Values estimated by a neural network (not calculations):

ML-HSEsol run on LiAlSi2As4 [Pmn21, no. 31] (remark: without LO-TO splitting) finished: top zone-centre optical mode = 467 cm⁻¹
ML-DFT (r2SCAN) run on SrNbVO6 [P3, no. 143] (remark: without LO-TO splitting) finished: top zone-centre optical mode = 805 cm⁻¹
ML-DFT (r2SCAN) run on La4Cr2Si2C [P21/c, no. 14] (remark: without LO-TO splitting) finished: top zone-centre optical mode = 609 cm⁻¹
ML-DFT (r2SCAN) run on Hf3Ge [I-4, no. 82] (remark: without LO-TO splitting) finished: top zone-centre optical mode = 223 cm⁻¹
ML-r²SCAN+U run on Ni2V2O7 [C2/m, no. 12] (remark: without LO-TO splitting) finished: top zone-centre optical mode = 956 cm⁻¹
ML-HSEsol run on Na2CdSnS4 [I-4, no. 82] (remark: without LO-TO splitting) finished: top zone-centre optical mode = 352 cm⁻¹
ML-r²SCAN+U run on MgMn2O4 [Cm] (remark: without LO-TO splitting) finished: top zone-centre optical mode = 650 cm⁻¹
ML-DFT (r2SCAN) run on In4S [P-421c, no. 114] (remark: without LO-TO splitting) finished: top zone-centre optical mode = 205 cm⁻¹
ML-DFT (r2SCAN) run on CsTaAl2O6 [P-1, no. 2] (remark: without LO-TO splitting) finished: top zone-centre optical mode = 970 cm⁻¹
ML-r²SCAN+rVV10 run on K4Mg2Zn4Te5Se3 [Cmc21, no. 36] (remark: without LO-TO splitting) finished: top zone-centre optical mode = 302 cm⁻¹
ML-r²SCAN+U run on FePtO4 [I41md, no. 109] (remark: without LO-TO splitting) finished: top zone-centre optical mode = 711 cm⁻¹
ML-r²SCAN+rVV10 run on Ba3Ag6Sn5Te3S11 [P1, no. 1] (remark: without LO-TO splitting) finished: top zone-centre optical mode = 348 cm⁻¹